Approximate values from a learned model for possibly hypothetical materials.

Q: What does ML-r²SCAN give for Zr6NbI(10-11) (P-31c)?
A: The surface energy is 1.4 J/m2.

Task: estimate the ML-DFT-LDA result for Ti6MoIr5(201) (Cmmm).
Answer: surface energy 2.7 J/m2

Task: estimate the ML-r²SCAN result for ZrCoSi(10-10) (P-62m).
Answer: surface energy 2.5 J/m2

Task: estimate the ML-r²SCAN result for the (001) surface of Rb2Mo9Pd3W3 (Cmmm).
Answer: surface energy 0.2 J/m2